Machine-learning estimates, not calculations

Q: What does surrogate r2SCAN+rVV10 give for the CsCl-type NdHg(110)/tetragonal BiOBr(001) interface (remark: this method failed a lab check: work of separation)?
A: The work of separation is 0.75 J/m^2.

Task: estimate the surrogate r2SCAN+rVV10 result for the orthorhombic CoB(110)/monoclinic Sb2AsS2(20-1) interface (remark: this method failed a lab check: work of separation).
Answer: work of separation 1.5 J/m^2

Q: What does surrogate r2SCAN+rVV10 give for the hexagonal Sr(10-11)/hexagonal ZrNi3(10-11) interface?
A: The work of separation is 2.43 J/m^2.

Task: estimate the surrogate r2SCAN+rVV10 result for Ca(111) on ZrO2(110) (polar orthorhombic hafnia structure) (remark: this method failed a lab check: a work of adhesion's change between two substrates).
Answer: work of separation 1.65 J/m^2

Task: estimate the surrogate r2SCAN+rVV10 result for P-3m1 SrMg2Sb2(0001) on R-3c AlF3(0001).
Answer: work of separation 1.03 J/m^2

Q: What does surrogate r2SCAN+rVV10 give for the hexagonal BaAgSb(0001)/orthorhombic PbO(100) interface?
A: The work of separation is 0.36 J/m^2.

Q: What does surrogate r2SCAN+rVV10 give for the hexagonal YB2(10-11)/hexagonal NiAs(10-10) interface?
A: The work of separation is 2.01 J/m^2.

Q: What does surrogate r2SCAN+rVV10 give for P213 PtAl(111) on P-3m1 Zr5Te6(10-10)?
A: The work of separation is 2.22 J/m^2.

Q: What does surrogate r2SCAN+rVV10 give for the TiSi2(010) (Fddd)/tetragonal WB(001) interface?
A: The work of separation is 3.28 J/m^2.

Q: What does surrogate r2SCAN+rVV10 give for the cubic Co2MnSi(111)/rhombohedral KPrTe2(10-14) interface (remark: this method failed a lab check: work of separation)?
A: The work of separation is 1.65 J/m^2.

Task: estimate the surrogate r2SCAN+rVV10 result for Pnma CuSbS2(001) on R-3m Cs2O(0001).
Answer: work of separation 0.51 J/m^2

Task: estimate the surrogate r2SCAN+rVV10 result for Cmcm ZrGe2(010) on Pnnm RuP2(101) (remark: this method failed a lab check: work of separation).
Answer: work of separation 3.2 J/m^2